Mn2GeO6 in Pmma, interstitial O by ML-r2SCAN with HSE06 band edges (remark: further charges may be stable) -> (0/-1) CTL above the VBM 2.16 eV
a-Al0.35Mg0.32La0.23Si0.1O1.39 by an ML model of a learned potential -> mass density ρm 3.91 g/cc
Sc4Fe4Pt3Rh9 in Pm by ML-r²SCAN -> rigidity modulus 75 GPa
NiAl(110)/Sb2Te3 monolayer contact by ML-r2SCAN+rVV10 with HSE06 band edges (remark: this method failed a lab check) -> φBn -0.26 eV